| Formula | Symmetry | Method | Result |
|---|---|---|---|
| Sr$_{2}$NiCuCo$_{4}$ | Amm2 | ML-r2SCAN | shear modulus of elasticity 32 GPa |
| Be$_{3}$(AsO$_{4}$)$_{2}$ | C2/c | ML-r2SCAN | estimated electronic band gap 4.9 eV |
| Ca$_{3}$CS | C2/c | ML-r2SCAN | hole mass 1.9 m_e |
| K2NaPS4 | Pnma | ML-r2SCAN | ε(0) 7 |